a two-layer Fe3Se4Cl slab was studied in ML-r²SCAN+rVV10 (remark: this method failed a lab check), where its W_sep equals 0.316 J/m2.

a two-layer TcO3F slab was studied in ML-r²SCAN+rVV10 (remark: this method failed a lab check), where its W_sep equals 0.277 J/m2.